Properties predicted by machine learning for real and hypothetical materials:

We ran ML-r²SCAN on Ta₆Sr₄O₁₉ in Ama2 and found that its hole polaron mass is 9.2 m_e.
We ran ML-r²SCAN on AlZnON in Pca2₁ and found that its hole polaron mass is 3.18 m_e.
When SrSiWO₆ in P3̄1c is calculated with ML-r²SCAN, the hole polaron mass is 6.8 m_e.
When Na3VTe3S in R3m is calculated with ML-r2SCAN+rVV10 and r2SCAN, the hole polaron mass is 1.30 m_e.
When Mg₂As₂O₅ in P1̄ is calculated with ML-r2SCAN+U, the hole polaron mass is 6.7 m_e.
We ran ML-r²SCAN on SnGa in Cc and found that its hole polaron mass is 0.334 m_e.
When NiZrWO6 in P-31c is calculated with ML-r²SCAN, the hole polaron mass is 6.3 m_e.
When ZnLi₂SiTeS₃ in Cm is calculated with ML-r²SCAN, the hole polaron mass is 1.14 m_e.
We ran ML-r²SCAN on SnBeN₂ in Pna2₁ and found that its hole polaron mass is 1.34 m_e.
When HoH₂Cl in R3̄m is calculated with ML-r2SCAN+rVV10 and r2SCAN, the hole polaron mass is 0.40 m_e.
When SrBa3Sn2 in Pmc21 is calculated with ML-r²SCAN, the hole polaron mass is 0.362 m_e.
We ran ML-r2SCAN+rVV10 and r2SCAN on SnTlLaTe₃ in Fmm2 and found that its hole polaron mass is 0.288 m_e.
When Ir₄HgCdO₈ in Fd3̄m is calculated with ML-r²SCAN, the hole polaron mass is 2.98 m_e.
When LiGaTeS in P3m1 is calculated with ML-r2SCAN+rVV10 and r2SCAN, the hole polaron mass is 0.87 m_e.
When ZrAlCAs in P3m1 is calculated with ML-r²SCAN, the hole polaron mass is 0.48 m_e.
When ZrHfCaBaO₆ in F4̄3m is calculated with ML-r²SCAN, the hole polaron mass is 5.3 m_e.
We ran ML-r²SCAN on AuMgCs₂As in P4/nmm and found that its hole polaron mass is 2.19 m_e.
We ran ML-r²SCAN on CdLi₂GeSe₂S₂ in Fmm2 and found that its hole polaron mass is 1.04 m_e.
We ran ML-r²SCAN on Sc₂As₃N₇ in P4̄2₁m and found that its hole polaron mass is 2.75 m_e.
We ran ML-r²SCAN on Sr2Ca5VSi2N9 in Pnma and found that its hole polaron mass is 4.2 m_e.
When ZnAl2GeN4 in Pmn21 is calculated with ML-r²SCAN, the hole polaron mass is 2.28 m_e.
We ran ML-r²SCAN on sodium monouranate (Na₂UO₄) in P2/m and found that its hole polaron mass is 9.1 m_e.
We ran ML-r²SCAN on Be5Cu6Ag4Ge5Te20 in I-42m and found that its hole polaron mass is 0.40 m_e.
When CdMgS₂ in I4̄2d is calculated with ML-r2SCAN+rVV10 and r2SCAN, the hole polaron mass is 1.61 m_e.
We ran ML-r²SCAN on CaB₂C₂ in C2 and found that its hole polaron mass is 0.65 m_e.
We ran ML-r²SCAN on CuGdCaSe₃ in Pc and found that its hole polaron mass is 1.12 m_e.
When InCd₂NaSe₄ in I4̄2m is calculated with ML-r2SCAN+rVV10 and r2SCAN, the hole polaron mass is 0.74 m_e.
We ran ML-r²SCAN on Zn₃OS₂ in I4̄3m and found that its hole polaron mass is 1.29 m_e.
We ran ML-r²SCAN on C₅H₄ in I4̄2m and found that its hole polaron mass is 5.9 m_e.
When Rh₂ZnSe₄ in Fd3̄m is calculated with ML-r²SCAN, the hole polaron mass is 1.82 m_e.
We ran ML-r2SCAN+rVV10 and r2SCAN on AgC₂N₂H₄O in P1̄ and found that its hole polaron mass is 5.4 m_e.
We ran ML-r²SCAN on ZrCuKSe₃ in Cmcm and found that its hole polaron mass is 0.78 m_e.